Surrogate-model predictions

Calculations on Pnma ThSe2(100) on P63mc BeO(11-20) with estimated r2SCAN+rVV10 yield a W_sep of 0.3 J m-2.

Calculations on a Pnma SrHfO3(010)/Pbam Ca2SnO4(111) stack with estimated r2SCAN+rVV10 yield a W_sep of 1.5 J m-2.

With estimated r2SCAN+rVV10, we obtain for a Pm-3m HoRh(110)/R3m InSe(0001) stack (remark: this method failed a lab check: work of separation) a W_sep of 1.34 J m-2.

With estimated r2SCAN+rVV10, we obtain for a Fm-3m Th(111)/Fm-3m Ir(110) stack a W_sep of 5.44 J m-2.

Calculations on a Pm-3m SrHg(110)/P21/c LaTaO4(100) stack with estimated r2SCAN+rVV10 (remark: this method failed a lab check: work of separation) yield a W_sep of 1.34 J m-2.

Calculations on a Pmc21 AlGaN2(010) [wurtzite (10-10)]/I4/mmm Sr4As2O(001) stack with estimated r2SCAN+rVV10 yield a W_sep of 1.75 J m-2.

Calculations on Zn(0001) on WO2(100) (tugarinovite structure) with estimated r2SCAN+rVV10 (remark: this method has passed no lab check, and failed one on pairs that react) yield a W_sep of 0.79 J m-2.

With estimated r2SCAN+rVV10, we obtain for a Pnma CoB(210)/P21/m HfSe3(001) stack (remark: this method failed a lab check: work of separation) a W_sep of 0.97 J m-2.